The numbers that follow are not calculations or measurements: all are machine-learned estimates of what the specified method would give. Some random noise has been added.

For a layer of Cr(110) on a substrate of ZrN(110) (rock salt structure) with Cl at an areal density of 13.5 nm^-2 sandwiched between them (remark: this method has passed no lab check, and failed one on pairs that react), the ML-estimated r2SCAN+rVV10 film-substrate work of separation (including relaxation, with the impurity remaining on the surface where it is more stable) is 2.2 J/m².
Estimated work of separation for ZrO2(100) (polar orthorhombic hafnia structure) coated with Rh(001), with an amount of O equivalent to 0.38 ML at the boundary (remark: this method failed a lab check: a work of adhesion's change between two substrates) (ML-estimated r2SCAN+rVV10): 1.9 J/m2.
Note that the ML-estimated HSE06 pairwise binding energy for O on the Ge sublattice next to the Si monovacancy in SiGe (remark: all defects neutral) is about 1.9 eV.
ML-estimated HSE06 puts the full dissociation energy (cost of separating the cluster into a vacancy and individual dopants, all neutral) for the vacancy-dopant cluster BeZnV in Si at 3.01 eV.
The ML-estimated HSE06 data give the binding energy of the added interstitial for an extra Na atom between lattice sites held at a vacant site bordered by two N in substitutional positions in Si (Fd-3m) (remark: all defects neutral) as about 3.7 eV.
The ML-estimated r2SCAN prediction for the interfacial dopant segregation energy of the LuSi/SiGe(001) heterointerface hosting Al occupying one Si site (remark: an idealized interface) is -0.7 eV.
For an interstitial Al atom in the first coordination shell of N on the Ge sublattice in Ge (Fd-3m), the binding energy (cost of moving the two defects far apart, all species neutral) at the ML-estimated HSE06 level of theory is 3.4 eV.
The work of separation after relaxation for the AgMg(110)/ilmenite-type ZnTiO3(0001) interface with H at a coverage of 0.58 ML (remark: this method failed a lab check: a work of adhesion's change between two substrates), according to ML-estimated r2SCAN+rVV10, is 1.5 J/m2.
The ML-estimated HSE06 data give the binding energy for the 1NN complex of Ru substituting for Ga with a single Se atom replacing Sb in GaSb (F-43m) (remark: all defects neutral) as 0.5 eV.
With the ML-estimated HSE06 functional, the binding energy (drop in energy from two distant neutral defects to one neutral pair) for the Zr-on-Si substitution and one O atom in an interstitial position side by side in silicon works out to 1.5 eV.
The predicted interface segregation energy (lowest-energy interface site minus semiconductor bulk site) for an interstitial Zn atom at an interface site in the V5Si3/Ge(001) stack (remark: an idealized interface), using ML-estimated r2SCAN, is -2.1 eV.
Result for a film of Co(0001) on Ta-ended tungsten carbide-type TaN(10-11) with C at 2.5 atoms per nm² at the interface (remark: this method has passed no lab check, and failed one on pairs that react), ML-estimated r2SCAN+rVV10 level, relaxed separation energy per unit area: 4.3 J/m².
